Machine-learning estimates, not calculations

{"compound": "alpha-GaN", "system": "defect pair of gallium-site titanium and copper in an interstitial position (Ti_{Ga}–Cu_{i})", "method": "surrogate HSE06", "association energy for Ti_{Ga}⁺ + Cu_{i}²⁺ → (Ti_{Ga}–Cu_{i})³⁺ (positive means attraction) [eV]": -0.81}
{"compound": "4H-SiC", "space_group": "P63mc", "system": "defect pair of carbon-site chlorine and carbon-site palladium (Cl_{C}–Pd_{C})", "method": "ML-estimated HSE06", "association energy for Cl_{C}³⁺ + Pd_{C}⁰ → (Cl_{C}–Pd_{C})³⁺ (positive means attraction) [eV]": 0.49}
{"compound": "cubic diamond (C)", "system": "defect pair of a substitutional germanium atom and iron in an interstitial position (Ge_{C}–Fe_{i})", "method": "ML-estimated HSE06", "association energy for E_F at midgap (positive means attraction) [eV]": 0.05}
{"compound": "monoclinic HfO2", "system": "defect pair of hafnium-site tungsten and hafnium-site tungsten (W_{Hf}–W_{Hf})", "method": "ML-estimated HSE06", "association energy for W_{Hf}⁰ + W_{Hf}⁺ → (W_{Hf}–W_{Hf})⁺ (positive means attraction) [eV]": 0.27}
{"compound": "monoclinic ZrO2", "space_group": "P21/c", "system": "defect pair of zirconium-site germanium and cobalt in an interstitial position (Ge_{Zr}–Co_{i})", "method": "estimated HSE06", "association energy for Ge_{Zr}⁰ + Co_{i}⁺ → (Ge_{Zr}–Co_{i})⁺ (positive means attraction) [eV]": 0.62}
{"compound": "wurtzite ZnO", "system": "defect pair of oxygen-site carbon and manganese in an interstitial position (C_{O}–Mn_{i})", "method": "ML-predicted HSE06", "association energy for C_{O}⁰ + Mn_{i}⁺ → (C_{O}–Mn_{i})⁺ (positive means attraction) [eV]": 1.98}
{"compound": "hexagonal La2O3", "space_group": "P-3m1", "system": "defect pair of oxygen-site chlorine and lanthanum-site zirconium (Cl_{O}–Zr_{La})", "method": "surrogate HSE06", "association energy for E_F at the CBM (positive means attraction) [eV]": 0.75}
{"compound": "HfZrO4", "space_group": "Pc", "system": "Ga on Hf's site next to Re on Zr's site, an ordered alloy", "method": "ML-predicted HSE06", "association energy for neutral pair from neutral constituents (positive means attraction) [eV]": 3.09}
{"compound": "c-Si", "system": "defect pair of a substitutional hydrogen atom and a substitutional selenium atom (H_{Si}–Se_{Si})", "method": "ML-predicted HSE06", "association energy for neutral pair from neutral constituents (positive means attraction) [eV]": 2.23}
{"compound": "zinc-blende GaAs", "space_group": "F-43m", "system": "defect pair of arsenic-site selenium and an arsenic vacancy defect (Se_{As}–Vac_{As})", "method": "ML-HSE06", "association energy for E_F at the VBM (positive means attraction) [eV]": -0.18}
{"compound": "alpha-Al2O3", "system": "defect pair of oxygen-site carbon and copper in an interstitial position (C_{O}–Cu_{i})", "method": "estimated HSE06", "association energy for C_{O}⁻ + Cu_{i}⁺ → (C_{O}–Cu_{i})⁰ (positive means attraction) [eV]": 1.69}
{"compound": "hexagonal BN", "system": "defect pair of nitrogen-site carbon and boron-site yttrium (C_{N}–Y_{B})", "method": "estimated HSE06", "association energy for E_F at the VBM (positive means attraction) [eV]": 1.28}
{"compound": "2H-MoS2", "space_group": "P63/mmc", "system": "defect pair of molybdenum-site zirconium and carbon in an interstitial position (Zr_{Mo}–C_{i})", "method": "estimated HSE06", "association energy for E_F at the CBM (positive means attraction) [eV]": 0.46}
{"compound": "CuAu-type GaInAs2", "system": "defect pair of indium-site aluminum and gallium-site strontium (Al_{In}–Sr_{Ga}), atomically ordered alloy", "method": "surrogate HSE06", "association energy for neutral pair from neutral constituents (positive means attraction) [eV]": 0.26}
{"compound": "cubic Sc2O3", "space_group": "Ia-3", "system": "defect pair of oxygen-site chlorine and hydrogen in an interstitial position (Cl_{O}–H_{i})", "method": "ML-estimated HSE06", "association energy for Cl_{O}⁺ + H_{i}⁺ → (Cl_{O}–H_{i})²⁺ (positive means attraction) [eV]": 0.05}
{"compound": "cubic ZnSe", "system": "defect pair of zinc-site cadmium and selenium-site nitrogen (Cd_{Zn}–N_{Se})", "method": "ML-HSE06", "association energy for E_F at midgap (positive means attraction) [eV]": 0.18}
{"compound": "wurtzite AlN", "system": "defect pair of aluminum-site iron and a nitrogen vacancy defect (Fe_{Al}–Vac_{N})", "method": "surrogate HSE06", "association energy for neutral pair from neutral constituents (positive means attraction) [eV]": 2.61}
{"compound": "zinc-blende InP", "system": "defect pair of indium-site yttrium and sodium in an interstitial position (Y_{In}–Na_{i})", "method": "ML-predicted HSE06", "association energy for Y_{In}⁰ + Na_{i}⁺ → (Y_{In}–Na_{i})⁺ (positive means attraction) [eV]": 0.04}
{"compound": "zinc-blende SiGe", "system": "defect pair of germanium-site barium and a silicon vacancy defect (Ba_{Ge}–Vac_{Si}), atomically ordered alloy", "method": "ML-HSE06", "association energy for E_F at the VBM (positive means attraction) [eV]": 2.85}
{"compound": "cubic In2O3", "system": "defect pair of indium-site niobium and indium-site tantalum (Nb_{In}–Ta_{In})", "method": "surrogate HSE06", "association energy for neutral pair from neutral constituents (positive means attraction) [eV]": -1.14}
{"compound": "zinc-blende ZnTe", "system": "defect pair of zinc-site germanium and zinc-site manganese (Ge_{Zn}–Mn_{Zn})", "method": "ML-HSE06", "association energy for Ge_{Zn}²⁺ + Mn_{Zn}⁰ → (Ge_{Zn}–Mn_{Zn})²⁺ (positive means attraction) [eV]": 0.11}
{"compound": "alpha-SnO", "space_group": "P4/nmm", "system": "Ga on Sn's site next to La on Sn's site", "method": "surrogate HSE06", "association energy for neutral pair from neutral constituents (positive means attraction) [eV]": 0.82}
{"compound": "HfSiO4", "space_group": "I41/amd", "system": "As on O's site next to S on O's site", "method": "estimated HSE06", "association energy for neutral pair from neutral constituents (positive means attraction) [eV]": 0.78}
{"compound": "α-quartz SiO2", "space_group": "P3221", "system": "defect pair of silicon-site lithium and carbon in an interstitial position (Li_{Si}–C_{i})", "method": "estimated HSE06", "association energy for Li_{Si}⁻ + C_{i}⁺ → (Li_{Si}–C_{i})⁰ (positive means attraction) [eV]": 5.14}
{"compound": "2H-WS2", "space_group": "P63/mmc", "system": "interstitial H next to interstitial Li", "method": "ML-predicted HSE06", "association energy for neutral pair from neutral constituents (positive means attraction) [eV]": 1.44}
{"compound": "zinc-blende AlAs", "space_group": "F-43m", "system": "Fe on Al's site next to interstitial N", "method": "ML-HSE06", "association energy for neutral pair from neutral constituents (positive means attraction) [eV]": 0.67}
{"compound": "ZnGaInO4", "space_group": "P2/m", "system": "defect pair of gallium-site barium and indium-site scandium (Ba_{Ga}–Sc_{In}), atomically ordered alloy", "method": "estimated HSE06", "association energy for Ba_{Ga}⁰ + Sc_{In}⁰ → (Ba_{Ga}–Sc_{In})⁰ (positive means attraction) [eV]": 0.21}
{"compound": "cubic CaF2", "system": "defect pair of calcium-site aluminum and calcium-site sodium (Al_{Ca}–Na_{Ca})", "method": "ML-estimated HSE06", "association energy for Al_{Ca}⁺ + Na_{Ca}⁰ → (Al_{Ca}–Na_{Ca})⁺ (positive means attraction) [eV]": 0.41}
{"compound": "beta-Ga2O3", "space_group": "C2/m", "system": "Br on O's site next to interstitial Li", "method": "ML-predicted HSE06", "association energy for neutral pair from neutral constituents (positive means attraction) [eV]": -0.32}
{"compound": "rutile SnO2", "system": "defect pair of tin-site magnesium and carbon in an interstitial position (Mg_{Sn}–C_{i})", "method": "surrogate HSE06", "association energy for Mg_{Sn}²⁻ + C_{i}²⁺ → (Mg_{Sn}–C_{i})⁰ (positive means attraction) [eV]": 2.99}
{"compound": "rhombohedral AlLaO3", "space_group": "R-3c", "system": "defect pair of aluminum-site lithium and lanthanum-site silicon (Li_{Al}–Si_{La})", "method": "surrogate HSE06", "association energy for E_F at the CBM (positive means attraction) [eV]": 0.19}